README: all listed values are machine-learned estimates of what the stated method would give and should not be cited as calculations or measurements. Some random noise has been added.

The value we adopt for the ML-estimated r2SCAN segregation energy (final minus initial energy as the dopant leaves the semiconductor interior for the best interface site) of an interstitial Zn atom located at the Si(001)/ZrGe2 boundary (remark: an idealized interface) is about -1.27 eV.
In ML-estimated r2SCAN, the relaxed interfacial work of separation associated with the Ru(0001)/delafossite-type PdCoO2(01-12) interface after the addition of Al at a coverage of 1/3 ML (remark: not checked against measurements) is 2.26 J/m2.
For the ErSi/Ge(110) interface with Mg at a site normally held by Ge (remark: an idealized interface), the ML-estimated r2SCAN segregation energy (minimum dopant energy over interface sites minus its energy within the semiconductor) is -0.94 eV.
[ML-estimated HSE06] The pair binding strength (energy by which the neutral pair lies below its separate neutral constituents) for the nearest-neighbour configuration of Si at a site normally held by Ge and an extra Ti atom between lattice sites in quartz-type GeO2 is -0.38 eV.
